Machine-learning estimates, not calculations

| Crystal | Theory | Remark | Result |
|---|---|---|---|
| ScPt(110) grown on Ni₃C(112̄3) | ML-predicted r²SCAN+rVV10 | - | work of separation per unit area 3.43 J/m^2 |
| NdZn(110) grown on In₄Te₃(010) | ML-predicted r²SCAN+rVV10 | this method failed a lab check: work of separation | work of separation per unit area 1.07 J/m^2 |
| I4/mmm Pt2Si(112) on Cmcm InVO4(001) | ML-predicted r²SCAN+rVV10 | this method failed a lab check: work of separation | work of separation per unit area 1.93 J/m^2 |
| TaS₃(102̄) grown on Fe(111) | ML-predicted r²SCAN+rVV10 | - | work of separation per unit area 2.33 J/m^2 |
| Bi(0001) grown on Pd(110) | ML-predicted r²SCAN+rVV10 | - | work of separation per unit area 2.34 J/m^2 |
| TaTe₂(201̄) grown on Pd₇Se₂(100) | ML-predicted r²SCAN+rVV10 | - | work of separation per unit area 1.2 J/m^2 |
| BiFeO₃(112̄0) grown on CaF₂(110) | ML-predicted r²SCAN+rVV10 | - | work of separation per unit area 1.11 J/m^2 |
| WB₂(0001) grown on BaSi₂O₅(100) | ML-predicted r²SCAN+rVV10 | this method failed a lab check: work of separation | work of separation per unit area 0.32 J/m^2 |
| Pd₃S(111) grown on AgInO₂(112̄0) | ML-predicted r²SCAN+rVV10 | this method failed a lab check: work of separation | work of separation per unit area 1.59 J/m^2 |
| R-3c GaF3(10-14) on Pm-3m TlBr(110) | ML-predicted r²SCAN+rVV10 | - | work of separation per unit area 0.41 J/m^2 |
| A15 W(110) grown on LaS(100) | ML-predicted r²SCAN+rVV10 | - | work of separation per unit area 2.2 J/m^2 |
| CuSe₂(001) grown on NaLuS₂(101̄4) | ML-predicted r²SCAN+rVV10 | this method failed a lab check: work of separation | work of separation per unit area 0.46 J/m^2 |
| Li(110) grown on ScAlCO(011̄2) | ML-predicted r²SCAN+rVV10 | this method failed a lab check: work of separation | work of separation per unit area 1.08 J/m^2 |
| NbC(100) grown on CuAlTe₂(001) | ML-predicted r²SCAN+rVV10 | this method failed a lab check: work of separation | work of separation per unit area 0.55 J/m^2 |
| Pnma Pt3Ge2(001) on P63/mmc NiSb(10-11) | ML-predicted r²SCAN+rVV10 | - | work of separation per unit area 2.04 J/m^2 |
| Be(0001) on W₅Si₃(101) | ML-predicted r²SCAN+rVV10 | this method has passed no lab check, and failed one on pairs that react | interface separation energy 3.36 J/m^2 |
| Cmcm HfGe2(010) on Cmc21 Bi2GeO5(110) | ML-predicted r²SCAN+rVV10 | this method failed a lab check: work of separation | work of separation per unit area 1.97 J/m^2 |
| V(110) on CaMoO₄(001) | ML-predicted r²SCAN+rVV10 | this method failed a lab check: a work of adhesion's change between two substrates | interface separation energy 2.57 J/m^2 |
| PdCu₃(110) grown on HfGe₂(010) | ML-predicted r²SCAN+rVV10 | - | work of separation per unit area 3.53 J/m^2 |
| VRh₃(110) grown on AlSb(110) | ML-predicted r²SCAN+rVV10 | this method failed a lab check: work of separation | work of separation per unit area 2.94 J/m^2 |
| PtGe₂(110) grown on MgSiAs₂(001) | ML-predicted r²SCAN+rVV10 | this method failed a lab check: work of separation | work of separation per unit area 1.24 J/m^2 |
| Nb₃Pt(110) grown on Ni₂In₃(011̄1) | ML-predicted r²SCAN+rVV10 | - | work of separation per unit area 3.18 J/m^2 |
| WC(112̄0) grown on Ta₃B₂(110) | ML-predicted r²SCAN+rVV10 | - | work of separation per unit area 5.17 J/m^2 |
| Sn(101) grown on RhTe(101̄0) | ML-predicted r²SCAN+rVV10 | - | work of separation per unit area 1.26 J/m^2 |